Estimated by a model fitted to DFT

Calculations on an extra C atom between lattice sites as a nearest neighbour of one Fe atom in an interstitial position in polar orthorhombic HfO2 with ML-HSE06 yield a fixed-charge binding energy for C_i(+4) + Fe_i(+3) → C_i–Fe_i(+7) of -1.82 eV.